These calculated values have been blurred a little, so none is exact

Formula	Space group	Case	Theory	Remark	Result
anatase TiO2	I41/amd	Al on Ti's site next to Y on Ti's site	approximate HSE06	-	E(2-/0) - E_VBM 1.25 eV
monoclinic ZrO2	P21/c	Ga on Zr's site next to Mg on Zr's site	approximate HSE06	the host may rearrange around Ga_Zr–Mg_Zr(0)	complex binding energy ((Ga_{Zr}-Mg_{Zr})[0] formed from Ga_{Zr}[0] + Mg_{Zr}[0], isolated defects minus complex) 1.35 eV
beta-Ga2O3	C2/m	F on O's site next to Zn on Ga's site	approximate HSE06	-	complex binding energy (neutral defects, isolated defects minus complex) 3.73 eV
rhombohedral aluminum oxide	R-3c	diffusion of interstitial nitrogen, corundum, q = -3	approximate r2SCAN	-	E_mig for 3D diffusion 2.28 eV
monoclinic hafnia	P21/c	titanium–oxygen defect pair (Ti_{Hf}–O_{i})	approximate HSE06	-	complex binding energy ((Ti_{Hf}-O_{i})[2+] formed from Ti_{Hf}[0] + O_{i}[2+], isolated defects minus complex) 0.71 eV
cubic carbon	Fd-3m	diffusion of interstitial ruthenium, diamond-cubic, q = 0, unpaired electrons: 2	approximate HSE06	If the spin changes on the way, to 0 unpaired electrons, the barrier in r2SCAN could be as low as 4.01 eV; If the spin changes on the way, to 0 unpaired electrons, the barrier in HSE06 could be as low as 3.85 eV	E_mig for 3D diffusion 4.19 eV
cubic yttria	Ia-3	diffusion of interstitial zirconium, bixbyite, q = +4	approximate HSE06	r2SCAN's barrier changed by -0.51 eV from the smaller supercell to the larger, so it may not be converged in the cell's size; In r2SCAN a form with the displaced host atom further from the guest, or the host further rearranged, lies up to 0.5 eV below the lowest compact form	E_mig for 3D diffusion 1.19 eV
cubic indium(III) oxide	Ia-3	indium-vacancy-assisted migration of indium-site calcium, bixbyite, q = -4	approximate r2SCAN	The guest and the vacancy have formal charges of one sign, so they may repel, and be kept together only by the definition	E_mig for 3D diffusion 2.21 eV
α-quartz silica	P3221	carbon–phosphorus defect pair (C_{Si}–P_{Si})	approximate HSE06	the host may rearrange around C_Si–P_Si(-1)	complex binding energy ((C_{Si}-P_{Si})[-] formed from C_{Si}[0] + P_{Si}[-], isolated defects minus complex) 1.57 eV
wurtzite GaN	P63mc	Li on Ga's site next to Zn on Ga's site	approximate HSE06	the host may rearrange around Li_Ga–Zn_Ga(+1); a lower state of Li_Ga–Zn_Ga(+1) may be missing; the host may rearrange around Li_Ga–Zn_Ga(0)	E_CBM - E(0/+) 2.79 eV
gallium arsenide	-	arsenic–zinc defect pair (As_{Ga}–Zn_{Ga})	approximate HSE06	-	E(0/+) - E_VBM 0.71 eV
indium phosphide	-	beryllium–hydrogen defect pair (Be_{In}–H_{i})	approximate HSE06	-	complex binding energy (Fermi level at the valence band maximum, isolated defects minus complex) 1.12 eV
4H-silicon carbide	P63mc	boron–nitrogen defect pair (B_{C}–N_{C})	approximate HSE06	-	complex binding energy ((B_{C}-N_{C})[+] formed from B_{C}[0] + N_{C}[+], isolated defects minus complex) 0.06 eV
monoclinic HZO	Pc	tantalum–yttrium defect pair (Ta_{Hf}–Y_{Hf}), ordered alloy structure	approximate HSE06	some electrons of Ta_Hf–Y_Hf(-4) may be the host's own; some electrons of Ta_Hf(-3) may be the host's own	complex binding energy ((Ta_{Hf}-Y_{Hf})[4-] formed from Ta_{Hf}[3-] + Y_{Hf}[-], isolated defects minus complex) 0.11 eV
wurtzite AlN	P63mc	Y on Al's site next to Zr on Al's site	approximate HSE06	-	E(0/+) - E_VBM 4.29 eV
CuAu-I ordered InGaAs2	P-4m2	silicon–vacancy defect pair (Si_{In}–v_{Ga}), ordered alloy structure	approximate HSE06	Si_In–v_Ga can rearrange into a lower defect; v_Ga can rearrange into a lower defect	complex binding energy ((Si_{In}-v_{Ga})[-] formed from Si_{In}[+] + v_{Ga}[2-], isolated defects minus complex) 0.33 eV
germanium	-	gallium–sulfur defect pair (Ga_{Ge}–S_{Ge})	approximate HSE06	-	complex binding energy (neutral defects, isolated defects minus complex) 1.14 eV
h-boron nitride	P63/mmc	boron–beryllium defect pair (B_{N}–Be_{B})	approximate HSE06	-	complex binding energy (Fermi level in the middle of the gap, isolated defects minus complex) 0.38 eV